Estimated by a model fitted to DFT

ML-predicted r2SCAN+rVV10 predicts that Na (110)/CaCO3 (10−14) (remark: this method failed a lab check: a work of adhesion's change between two substrates) has a work of separation of 0.44 J/m2.